Calculated results with some random noise added

tetragonal SrTiO3, interstitial Br atoms [+1] by approximate r2SCAN (remark: The lowest form's or the saddle's largest moves, in the smaller cell and then in HSE06, add up to over 0.8 Å, so HSE06's value is less sure) -> energy barrier for diffusion (excluding formation) (in all three dimensions) 0.89 eV
monoclinic HfO2, Cu_int, q = +1 by approximate HSE06 -> long-range migration barrier (within the (1 0 0) plane) 1.64 eV
anatase TiO2, interstitially diffusing Cl [+1] by approximate r2SCAN -> migration energy (within the (0 0 1) plane) 1.14 eV
bulk 2H-MoS2, +1 state of interstitial B atoms by approximate r2SCAN -> migration barrier (within the (0 0 1) plane) 0.52 eV
BeO in P63mc, interstitial Cu atoms in charge state +1, wurtzite by approximate r2SCAN -> hopping barrier for long-range diffusion (within the (0 0 1) plane) 0.47 eV
YF3 in Pnma, interstitially diffusing Ni carrying total charge 0, orthorhombic by approximate r2SCAN -> energy barrier for diffusion (excluding formation) (along [0 1 0]) 0.61 eV
Sc2O3, Cu_int, q = +1, bixbyite by approximate r2SCAN -> rate-limiting migration barrier (in all three dimensions) 0.19 eV
Hf0.5Zr0.5O2 in hafnia's polar orthorhombic form, with Hf and Zr in alternate (001) planes, +6 state of diffusing W interstitials by approximate r2SCAN (remark: r2SCAN's barrier changed by -1.08 eV from the smaller supercell to the larger, so it may not be converged in the cell's size; In r2SCAN a form with the displaced host atom further from the guest, or the host further rearranged, lies up to 0.8 eV below the lowest compact form; The r2SCAN search in 96 sites also met a path whose top is at only about 2.0 eV) -> migration enthalpy (along [0 0 1]) 2.66 eV
InGaZnO4, Mn_i carrying total charge +2, ordered crystalline, unpaired electrons: 5 by approximate r2SCAN (remark: In r2SCAN a form with the displaced host atom further from the guest, or the host further rearranged, lies up to 0.4 eV below the lowest compact form) -> migration energy (along [0 1 0]) 0.57 eV
Y3Al5O12 in Ia-3d, interstitial potassium diffusion, garnet, charge +1 by approximate r2SCAN (remark: 1 of the search's elastic bands or relaxations gave no result, which could hide a lower path) -> migration barrier (in all three dimensions) 0.71 eV
GaSb in F-43m, +2 state of the interstitial Si atom, zinc-blende by approximate r2SCAN -> rate-limiting migration barrier (in all three dimensions) 1.19 eV
SiGe in F-43m, mobile interstitial B [-1], ordered zinc-blende by approximate HSE06 -> kinetic barrier to long-range diffusion (in all three dimensions) 0.81 eV